Rough figures, taken from calculations and perturbed at random.

The predicted relative energy of the most stable configuration found at 3.73 Å separation (q = 0, closest pair set to zero) for a F atom occupying an O lattice site next to a Sc atom occupying a Hf lattice site in baddeleyite-type HfO$_{2}$, using approximate r²SCAN, is about 0.3 eV.
This section concerns C on As's site next to Ga on As's site in zinc-blende GaAs (F-43m), whose relative energy of the most stable configuration found at 5.67 Å separation (q = -3, closest pair set to zero) in approximate r²SCAN is -0.2 eV.
Q: What is the approximate r²SCAN relative energy of the most stable configuration found at 2.52 Å separation (q = -1, closest pair set to zero) for a substitutional Be dopant next to a substitutional N dopant in C (Fd-3m)? A: 2.3 eV.
Evaluating the relative energy of the most stable configuration found at 2.95 Å separation (q = 0, closest pair set to zero) for Si on C's site next to Si on C's site in C (Fd-3m) with approximate r²SCAN gives -3.00 eV.
For a W atom occupying a Hf lattice site next to an O vacancy in monoclinic HfO$_{2}$, we find the approximate r²SCAN relative energy of the most stable configuration found at 4.98 Å separation (q = +4, closest pair set to zero) to be about -0.27 eV.
